Estimates for ideal, clean interfaces

Mn$_2$Au(110) covered by Mo(100) | surrogate r²SCAN+rVV10 | work of interfacial separation: 3.36 J/m²
P4/mmm FePd(101) on R-3m CuRhO2(11-20) | surrogate r²SCAN+rVV10 (remark: this method failed a lab check: work of separation) | work of interfacial separation: 2.62 J/m²
Pnma IrGe(001) on Fm-3m ScSb(100) | surrogate r²SCAN+rVV10 | work of interfacial separation: 1.57 J/m²
BaB$_2$Se$_6$(001) covered by NaI(110) | surrogate r²SCAN+rVV10 | work of interfacial separation: 0.26 J/m²
CsAu(110) covered by V$_3$B$_4$(001) | surrogate r²SCAN+rVV10 (remark: this method failed a lab check: work of separation) | work of interfacial separation: 1.34 J/m²
Ga(010)/KBr(110) (rock salt structure) interface | surrogate r²SCAN+rVV10 (remark: this method failed a lab check: a work of adhesion's change between two substrates) | work of separation (WoS): 0.4 J/m²
CsHgF$_3$(100) covered by Co$_2$AlSi$_2$(11-20) | surrogate r²SCAN+rVV10 (remark: this method failed a lab check: work of separation) | work of interfacial separation: 2.82 J/m²
AgAlSe$_2$(103) covered by Ti$_2$AlN(0001) | surrogate r²SCAN+rVV10 (remark: this method failed a lab check: work of separation) | work of interfacial separation: 2.77 J/m²
tetragonal YSi$_2$(101) covered by PtSn$_2$(110) | surrogate r²SCAN+rVV10 | work of interfacial separation: 1.47 J/m²
Ti$_2$AlN(0001) covered by SrTl(111) | surrogate r²SCAN+rVV10 | work of interfacial separation: 2.6 J/m²
P42/mnm CrO2(100) on Pm-3m VTc(111) | surrogate r²SCAN+rVV10 | work of interfacial separation: 3.19 J/m²
Y$_3$TaO$_7$(110) covered by YI$_3$(0001) | surrogate r²SCAN+rVV10 | work of interfacial separation: 0.33 J/m²